Machine-learning estimates, not calculations

Pnma Cr3C2(001) on P63/mmc Hf(10-10) was studied in ML-r2SCAN+rVV10, where its work of separation W_sep equals 4.43 J/m2.

La(001) in contact with MgB2(10−11) was studied in ML-r2SCAN+rVV10 (remark: this method has passed no lab check, and failed one on pairs that react), where its work of separation W_sep equals 2.34 J/m2.

Within ML-r2SCAN+rVV10, tetragonal MnIr(110) with a monoclinic Pt5Se4(001) overlayer is found to have a work of separation W_sep of 2.52 J/m2.

cubic SrTl(111) with a trigonal Co2AlSi2(01-11) overlayer was studied in ML-r2SCAN+rVV10, where its work of separation W_sep equals 1.7 J/m2.

SiO2(101) [I-42d] with a tetragonal CaO2(001) overlayer was studied in ML-r2SCAN+rVV10, where its work of separation W_sep equals 0.7 J/m2.

Within ML-r2SCAN+rVV10, hexagonal Li3P(0001) with a cubic DyH2(111) overlayer (remark: this method failed a lab check: work of separation) is found to have a work of separation W_sep of 0.84 J/m2.

monoclinic Ag2SiS3(001) with a tetragonal MgF2(100) overlayer was studied in ML-r2SCAN+rVV10, where its work of separation W_sep equals 0.26 J/m2.

rhombohedral SnSb2Te4(0001) with an orthorhombic K2Se3(110) overlayer was studied in ML-r2SCAN+rVV10, where its work of separation W_sep equals 0.24 J/m2.

Within ML-r2SCAN+rVV10, hexagonal WN(10-12) with a cubic NdMg2(100) overlayer is found to have a work of separation W_sep of 3.26 J/m2.

Pm-3m ThTe(110) on Cmcm CaAg(001) was studied in ML-r2SCAN+rVV10, where its work of separation W_sep equals 1.53 J/m2.

Within ML-r2SCAN+rVV10, tetragonal HfH2(101) with a hexagonal Cr2AlC(10-10) overlayer is found to have a work of separation W_sep of 1.78 J/m2.

cubic LaPd3(100) with a cubic Ta(100) overlayer was studied in ML-r2SCAN+rVV10, where its work of separation W_sep equals 4.72 J/m2.

Ta(110) on SrO-ended SrTiO3(001) (cubic perovskite structure) was studied in ML-r2SCAN+rVV10 (remark: this method failed a lab check: a work of adhesion's change between two substrates), where its work of separation W_sep equals 1.63 J/m2.

Within ML-r2SCAN+rVV10, tetragonal Ag2BaGeS4(110) with a rhombohedral Al2O3(01-12) overlayer is found to have a work of separation W_sep of 0.72 J/m2.

Within ML-r2SCAN+rVV10, NiAl(110) in contact with Li-terminated LiAlO2(101) (remark: this method failed a lab check: a work of adhesion's change between two substrates) is found to have a work of separation W_sep of 0.88 J/m2.

tetragonal CaWO4(112) with a rhombohedral SrZrN2(10-14) overlayer was studied in ML-r2SCAN+rVV10, where its work of separation W_sep equals 1.01 J/m2.